README: all listed values are machine-learned estimates of what the stated method would give and should not be cited as calculations or measurements. Some random noise has been added.

Q: What is the estimated HSE06 incremental binding energy (separate cluster and interstitial minus the combined complex, all neutral) for the Au interstitial attached to the PV complex in silicon? A: 5.9 eV.
Turning to a single Mo interstitial next to the C-on-Si substitution in silicon, the estimated HSE06 association energy (energy released on pairing, with all species neutral) amounts to 0.0 eV.
Within estimated HSE06, the capture energy (drop in energy on adding one neutral interstitial to the neutral cluster) for the N interstitial trapped by a single SiV defect in germanium comes to 3.57 eV.
System: the Sc_i defect trapped by the vacancy-centred Mg2V cluster in silicon (remark: all defects neutral); functional: estimated HSE06; interstitial-to-cluster binding energy: 2.5 eV.
Evaluating the neutral binding energy (referenced to the two isolated neutral defects, positive if pairing is favoured) for the first-neighbour pair formed by interstitial Pt and substitutional Cd in Ge with estimated HSE06 gives 1.5 eV.
The estimated HSE06 value of the total binding energy for the B2AsV complex in germanium (remark: all defects neutral) is 1.8 eV.
In the estimated HSE06 description of the nearest-neighbour pair of the vanadium interstitial and vanadium at a site normally held by Ge in germanium, the neutral binding energy (referenced to the two isolated neutral defects, positive if pairing is favoured) is 2.16 eV.
Turning to Si (Fd-3m) containing interstitial Mn attached to a monovacancy with two P substituted in its first shell, the estimated HSE06 interstitial trapping energy (energy before capture minus energy after, neutral charge states throughout) amounts to about 3.1 eV.
Q: What is the estimated HSE06 pairwise binding energy for the nearest-neighbour pair of interstitial W and Bi on the Si sublattice in silicon (remark: all defects neutral)? A: 0.2 eV.
The binding energy (separated minus paired, all defects neutral) obtained with estimated HSE06 for the Sc_Si substitutional defect and one H atom in an interstitial position in adjacent positions in the SiGe lattice is 1.6 eV.
In estimated HSE06, the stepwise interstitial binding energy associated with a vacant site bordered by two Ga in substitutional positions in silicon after capturing an extra Cl atom between lattice sites (remark: all defects neutral) is about 4.5 eV.
The value we adopt for the estimated HSE06 defect-defect binding energy of the Al interstitial adjacent to a single Ta atom replacing Ge in SiGe, ordered as zinc blende (the real alloy is random) (remark: all defects neutral) is about 1.7 eV.
If estimated HSE06 is used for a vacancy whose nearest neighbours include four As in Si, the resulting total binding energy (neutral cluster relative to all its separate neutral parts, positive if bound) is about 7.23 eV.
Result for a vacancy decorated with four Zn on adjacent substitutional sites in Ge after capturing the Li_i defect (remark: all defects neutral), estimated HSE06 level, interstitial-to-cluster binding energy: about 1.1 eV.
In the estimated HSE06 description of a vacancy whose nearest neighbours include one Bi in Si (Fd-3m) with the Pd_i defect attached, the trap binding energy (last interstitial only, all species neutral, positive if trapped) is 2.9 eV.
The binding energy (cost of moving the two defects far apart, all species neutral) for the S interstitial paired with Cl on the Ge sublattice at nearest-neighbour distance in Ge (Fd-3m), according to estimated HSE06, is 2.3 eV.
This section concerns a vacancy with one C and one In on neighbouring lattice sites in Si, whose cluster binding energy (isolated neutral vacancy and dopants minus the neutral cluster) in estimated HSE06 is about 2.6 eV.
In the case of a monovacancy with one Sb and one Se substituted in its first shell in Ge (Fd-3m), the overall cluster binding energy (all species neutral, positive when more stable than the fully separated parts) from estimated HSE06 is 3.4 eV.
